Output of a DFT surrogate for real and hypothetical materials

With ML-r²SCAN, we obtain for copper(I) tetracyanoborate (space group P$\bar{4}$3m) (remark: without LO-TO splitting) a maximum zone-center phonon frequency (no LO-TO splitting) of 2392 1/cm.

With ML-r²SCAN, we obtain for calcium metaborate (space group P2$_1$/c) (remark: without LO-TO splitting) a maximum zone-center phonon frequency (no LO-TO splitting) of 1210 1/cm.

With ML-r²SCAN, we obtain for Li$_2$U$_2$SnH$_6$O$_{11}$ (space group R3m) (remark: without LO-TO splitting) a maximum zone-center phonon frequency (no LO-TO splitting) of 3446 1/cm.

With ML-r²SCAN, we obtain for Cs$_2$SrP$_2$O$_6$ (space group R$\bar{3}$m) (remark: without LO-TO splitting) a maximum zone-center phonon frequency (no LO-TO splitting) of 1066 1/cm.

Calculations on Ra$_4$ZrSe$_6$ (space group R$\bar{3}$c) with ML-r²SCAN+rVV10 (remark: without LO-TO splitting) yield a maximum zone-center phonon frequency (no LO-TO splitting) of 195 1/cm.

With ML-r²SCAN+U, we obtain for Ba$_2$Mo$_3$O$_8$ (space group P6$_3$mc) (remark: without LO-TO splitting) a maximum zone-center phonon frequency (no LO-TO splitting) of 749 1/cm.

With ML-r²SCAN, we obtain for Lu$_2$BAlTe$_6$ (space group P2$_1$/c) (remark: without LO-TO splitting) a maximum zone-center phonon frequency (no LO-TO splitting) of 514 1/cm.

Calculations on BaNiO₂ (space group Pnma) with ML-r²SCAN (remark: without LO-TO splitting) yield a maximum zone-center phonon frequency (no LO-TO splitting) of 648 1/cm.

Calculations on Cs$_2$NaScI$_6$ (space group P$\bar{3}$m1) with ML-r²SCAN+rVV10 (remark: without LO-TO splitting) yield a maximum zone-center phonon frequency (no LO-TO splitting) of 238 1/cm.

Calculations on La$_7$Mo$_8$O$_{24}$ (space group P1) with ML-r²SCAN+U (remark: without LO-TO splitting) yield a maximum zone-center phonon frequency (no LO-TO splitting) of 700 1/cm.

Calculations on CaHo2O4 (space group Pnma) with ML-r²SCAN (remark: without LO-TO splitting) yield a maximum zone-center phonon frequency (no LO-TO splitting) of 652 1/cm.

Calculations on Mn$_2$GeO$_5$ (space group C2/c) with ML-r²SCAN+U (remark: without LO-TO splitting) yield a maximum zone-center phonon frequency (no LO-TO splitting) of 815 1/cm.

With ML-r²SCAN, we obtain for Ca$_2$ZrSnO$_6$ (space group Fm$\bar{3}$m) (remark: without LO-TO splitting) a maximum zone-center phonon frequency (no LO-TO splitting) of 810 1/cm.

With ML-r²SCAN, we obtain for Mo$_9$Si (space group P4/n) (remark: without LO-TO splitting) a maximum zone-center phonon frequency (no LO-TO splitting) of 330 1/cm.

Calculations on ordered Sr$_{0.25}$Ca$_{0.75}$S (space group Cmmm) with ML-r²SCAN+rVV10 (remark: without LO-TO splitting) yield a maximum zone-center phonon frequency (no LO-TO splitting) of 291 1/cm.

Calculations on Sr$_2$YInS$_5$ (space group Cmc2$_1$) with ML-r²SCAN+rVV10 (remark: without LO-TO splitting) yield a maximum zone-center phonon frequency (no LO-TO splitting) of 366 1/cm.

With ML-r²SCAN, we obtain for ordered Cs$_{0.5}$Rb$_{0.5}$ReO$_4$ (space group Cm) (remark: without LO-TO splitting) a maximum zone-center phonon frequency (no LO-TO splitting) of 1002 1/cm.

Calculations on cesium hexafluorostannate (space group P$\bar{3}$m1) with ML-r²SCAN0 (remark: without LO-TO splitting) yield a maximum zone-center phonon frequency (no LO-TO splitting) of 578 1/cm.

Calculations on BaAl$_2$Te$_2$S$_2$ (space group P$\bar{1}$) with ML-r²SCAN+rVV10 (remark: without LO-TO splitting) yield a maximum zone-center phonon frequency (no LO-TO splitting) of 474 1/cm.

With ML-r²SCAN+rVV10, we obtain for Hg2SnSe4 (space group I-4) (remark: without LO-TO splitting) a maximum zone-center phonon frequency (no LO-TO splitting) of 233 1/cm.

With ML-r²SCAN, we obtain for BaSrPtN$_2$ (space group I4/mmm) (remark: without LO-TO splitting) a maximum zone-center phonon frequency (no LO-TO splitting) of 757 1/cm.

With ML-r²SCAN, we obtain for LaGdHf$_2$O$_7$ (space group Imma) (remark: without LO-TO splitting) a maximum zone-center phonon frequency (no LO-TO splitting) of 791 1/cm.

With ML-r²SCAN, we obtain for ZnBeSe$_2$ (space group Cm) (remark: without LO-TO splitting) a maximum zone-center phonon frequency (no LO-TO splitting) of 511 1/cm.

Calculations on kasolite (PbUSiO$_6$·H$_2$O) with ML-r²SCAN (remark: without LO-TO splitting) yield a maximum zone-center phonon frequency (no LO-TO splitting) of 3445 1/cm.